Output of a DFT surrogate for known or invented materials (not calculations):

Formula; Space group; Case; Theory; ΔEf [eV]
Pd3Ni3Mo2W; Pmmn, orthorhombic; neutral vacancy on the Ni sublattice, Ni-rich regime; ML-r2SCAN; 2.10
InMo2N; Cmcm, orthorhombic; neutral vacancy on the In sublattice, In-rich regime; ML-r2SCAN; 0.68